These notes report only estimates from a machine-learned model of what the named methods would give, not calculations or measurements. Some random noise has been added.

Next is an overlayer of Ni(111) on Ta-ended tungsten carbide-type TaN(0001) with 1.2e15 atoms/cm² of F at the buried interface (remark: this method has passed no lab check, and failed one on pairs that react), where ML-r2SCAN+rVV10 puts the relaxed interfacial work of separation at about 0.3 J/m2.
For the relaxed work of separation of a film of Pt(001) on KCl(110) (rock salt structure) with 3.6e14 N atoms per square centimetre at the interface (remark: this method failed a lab check: a work of adhesion's change between two substrates), ML-r2SCAN+rVV10 yields about 0.6 J/m2.
Turning to TiN(001) (rock salt structure) covered first with 8.4e14 atoms/cm² of S and then with Pd(001) (remark: this method has passed no lab check, and failed one on pairs that react), the ML-r2SCAN+rVV10 impurity-modified work of separation amounts to 1.6 J/m².
For reference, the ML-r2SCAN+rVV10 relaxed separation work (lower of the values for leaving the impurity on the film or on the substrate) for Pd(001) deposited over F impurities at 1.2e15 cm⁻² on Sr-ended orthorhombic perovskite-type SrSnO3(010) (remark: this method failed a lab check: a work of adhesion's change between two substrates) is about 1.80 J/m².
The entry for the W(110)/B-ended aluminium diboride-type ScB2(11-21) boundary decorated with F at 4.8 atoms per nm² (remark: this method has passed no lab check, and failed one on pairs that react) records the ML-r2SCAN+rVV10 relaxed film-substrate work of separation as about 2.4 J/m².
For the relaxed film-substrate work of separation of a film of Ru(0001) on Y2SiO5(-111) (X2 oxyorthosilicate structure) with Mn at 0.17 monolayer coverage at the interface (remark: this method failed a lab check: a work of adhesion's change between two substrates), ML-r2SCAN+rVV10 yields 1.60 J/m2.
If ML-r2SCAN+rVV10 is used for Pt(111) bonded to Pt-ended PtCoO2(0001) (delafossite structure) with 10.4 atoms of H per square nanometre in between (remark: this method has passed no lab check, and failed one on pairs that react), the resulting work of separation is about 2.3 J/m2.
The short answer is that the ML-r2SCAN interfacial work of separation for NaF(001) (rock salt structure) coated with V(110), with 12.8 atoms of Si per square nanometre at the boundary (remark: not checked against measurements) is 0.16 J/m².
According to ML-r2SCAN+rVV10, the relaxed separation work (lower of the values for leaving the impurity on the film or on the substrate) for Ir(111) bonded to wurtzite-type ZnO(10-10) with 1.4e15 atoms/cm² of Ti in between (remark: this method failed a lab check: a work of adhesion's change between two substrates) equals about 3.4 J/m2.
As for Au(111) in contact with Co-ended CoSi(111) (FeSi structure) across an interface containing 1.1e15 N atoms per square centimetre (remark: not checked against measurements), the relaxed separation work with ML-r2SCAN comes out at 0.46 J/m2.
If ML-r2SCAN is used for an interface holding 1/4 ML of Al between Ru(0001) and Zr-ended orthorhombic perovskite-type CaZrO3(010) (remark: not checked against measurements), the resulting interfacial work of separation (both surfaces relaxed, impurity retained by the one that binds it more strongly) is about 2.03 J/m2.
With ML-r2SCAN, the relaxed interfacial work of separation for a layer of Be(0001) on a substrate of B-ended aluminium diboride-type NbB2(0001) with B at an areal density of 6.9 nm^-2 sandwiched between them (remark: not checked against measurements) is 1.5 J/m².
This section concerns an interface holding O at 9.7 atoms per nm² between Cu(111) and Si-ended W5Si3(110) (W5Si3 structure) (remark: not checked against measurements), whose relaxed separation work in ML-r2SCAN is about 0.07 J/m2.
We report the ML-r2SCAN+rVV10 work of separation (relaxed, with the impurity staying on whichever surface gives the lower energy) for Ir(111) on corundum-type In2O3(0001) with 11.5 C atoms per square nanometre between them (remark: this method failed a lab check: a work of adhesion's change between two substrates) as about 1.9 J/m².
ML-r2SCAN | the Pd(001)/HfO2(210) (polar orthorhombic hafnia structure) junction incorporating C impurities at 1.3e15 cm⁻² (remark: not checked against measurements) | relaxed work of separation (impurity left on the energetically preferred surface) | 1.06 J/m²
Checked the ML-r2SCAN relaxed separation work for Mg(0001)/rock salt-type ZrC(001) with 13.2 atoms/nm² of C between film and substrate (remark: not checked against measurements) and got 1.1 J/m2.
